Estimates, from a fitted model

# ML-estimated band gap [eV]; ML-estimated formation energy [eV per atom]; ML-estimated elastic modulus E [gigapascals]; ML-estimated Debye temperature [kelvins]; ML-estimated thermal conductivity [W m⁻¹ K⁻¹]
Bi1.07Sb0.93Te2S, 0.28 -0.19 49 176 0.76
CsH3(SO3)2, 6.60 -1.34 19 215 1.2
BiLiI₄, 1.88 -0.70 19 123 0.39
Ce5P2Se9Cl3 (space group Pbcm), 1.81 -1.74 59 219 1.0
Ta₀.₇Nb₀.₃Se₄Cu₃, 2.25 -0.57 54 218 3.0
Sr₂In₀.₈Fe₀.₂NbO₆, 2.55 -2.89 180 456 2.5
In₀.₂₅Ga₀.₇₅P, 2.21 -0.48 120 398 19
Sc₀.₉₅Y₀.₀₅AlTe₃, 0.99 -1.02 43 196 1.1